PdTe2 on Ge(001) / ML-DFT (r2SCAN) / interface energy 0.61 J/m²